A fitted model's guesses for possibly hypothetical materials

When Tl3La2BiS6 [C2/m] is calculated with ML-r2SCAN+rVV10, the CBM effective mass is 0.4 m_e.

When hexagonal LaCu2(0001) grown on cubic CdTe(110) is calculated with ML-r2SCAN+rVV10 (remark: this method failed a lab check), the ideal work of separation (W_sep) is 1.4 J m-2.

When CeN4Zr2 [Pnma, No. 62] is calculated with ML-r2SCAN+rVV10, the predicted VBM–CBM gap is 0.6 eV.

When a neutral vacancy on the O sublattice in CuMgO13RuSr4 [P1, No. 1] (O-rich conditions) is calculated with ML-DFT (r2SCAN), the E_f is -0.1 eV.

When AgAl2Ni5 [I4/mmm, No. 139] is calculated with ML-hybrid DFT (HSE06), the predicted VBM–CBM gap is 0.0 eV.

When CaAgTe2 [P4/nmm] is calculated with ML-r2SCAN+rVV10, the bulk modulus B is 46 GPa.

When Sr2GdTaO6 [P21/c] is calculated with ML-DFT (r2SCAN), the hole effective mass is 5 m_e.

When TaGe2 on N-terminated diamond(110) is calculated with ML-DFT (r2SCAN), the interfacial energy per unit area (γ_int) is 5.1 J m-2.

We ran ML-r2SCAN+rVV10 on TiO2(101) [P42/mnm] grown on tetragonal Ba3In2O6(001) (remark: this method failed a lab check) and found that its ideal work of separation (W_sep) is 1.2 J m-2.

We ran ML-DD-RSH-CAM on H in an interstitial position in Ga7InSe11 [P1, No. 1] (remark: further charges may be stable) and found that its charge-state transition level (+1/0) referenced to the VBM is 1.8 eV.

When Al0.125Ga0.875Sb/Al0.375Ga0.625Sb on AlSb(001) is calculated with ML-HSE06 with spin–orbit coupling (remark: this method failed a lab check), the conduction band offset ΔE_c (positive if lower in Al0.125Ga0.875Sb) is 0.3 eV.

We ran ML-DFT (r2SCAN) on amorphous 74SiO2–26ZrO2 (mol%) (remark: a learned potential made the glass) and found that its low-frequency dielectric constant is 6.2.